Output of a DFT surrogate for known or invented materials (not first-principles results).

ML-r2SCAN+rVV10 with HSE06 band edges run on TiTc(100)/GaAs(110), fit 4 (remark: this method failed a lab check) finished: n-type SBH = 0.8 eV